Neural-network predictions for materials that may not exist:

Mn₃O₁₀Si₃ (space group C2/c); ML-HSE06; high-frequency dielectric constant: 3.26
FeLuN₆Sr₆ (space group P6₃/m); ML-HSE06; high-frequency dielectric constant: 6.09
Sr7Cl2F12 (space group P-6); ML-r2SCAN; ion-clamped dielectric constant (r²SCAN): 2.44
BaO₉Si₃Sr₂ (space group P1̄); ML-r2SCAN; high-frequency dielectric constant: 2.80
Ce₂Co₃H₂MoO₈ (space group R3); ML-HSE06, on the structure from r²SCAN+U; high-frequency dielectric constant: 4.99
MgS₆Si₂Sr (space group I4/mcm); ML-HSE06; high-frequency dielectric constant: 4.26
Mg2PN3 (space group C2/c); ML-r2SCAN; high-frequency dielectric constant: 4.16
Cs₂Np₃O₁₄Se₂ (space group Fdd2); ML-r²SCAN+U; high-frequency dielectric constant: 3.37
Na₃O₃Sb (space group I4̄3m); ML-r²SCANh; high-frequency dielectric constant: 3.10
AuPSi (space group C2); ML-r2SCAN; high-frequency dielectric constant: 16.8
CeCl₂F₁₅Fe₃Na₅ (space group P2₁/c); ML-HSE06; high-frequency dielectric constant: 2.35
LiYS2 (space group Pmmm); ML-r2SCAN; ion-clamped dielectric constant (r²SCAN): 5.45
Al₃GeMgN₅ (space group R3m); ML-r2SCAN; ion-clamped dielectric constant (r²SCAN): 4.66
BeCsF₄Rb (space group P2₁/m); ML-r2SCAN; ion-clamped dielectric constant (r²SCAN): 2.06
CrO₈Pa₂Zn (space group C2/m); ML-HSE06; high-frequency dielectric constant: 5.13
ordered Mg₀.₈Cd₀.₂Se (space group R3m); ML-r²SCAN and r²SCAN+rVV10; high-frequency dielectric constant: 4.64
CuO₂Rb (space group Cmcm); ML-PBEsol+U; high-frequency dielectric constant: 3.80
Al₆EuS₂Te₈ (space group R3̄m); ML-r²SCAN and r²SCAN+rVV10; high-frequency dielectric constant: 6.03
AmCaFeNaO₆ (space group P1̄); ML-r²SCAN+U and HSE06; high-frequency dielectric constant: 5.63
ordered Mg₀.₇₅Zn₀.₂₅O (space group R3̄m); ML-r2SCAN; high-frequency dielectric constant: 3.35
Rb2MgSi2Cl8 (space group C2/m); ML-HSE06; high-frequency dielectric constant: 2.70
Ca(NO3)2·2H2O (space group P21/c); ML-HSE06; high-frequency dielectric constant: 2.35
AgScTe₂ (space group P4̄2₁m); ML-HSE06; high-frequency dielectric constant: 11.3
CaO₄W (space group P4/mmm); ML-r²SCAN and HSE06; high-frequency dielectric constant: 3.78